Surrogate-model predictions

compound  system  functional  E_b (energy cost of separating the pair) for neutral pair from neutral constituents [eV]
ferroelectric orthorhombic HfO2  F-P pair (F_O–P_Hf)  ML-estimated HSE06  2.34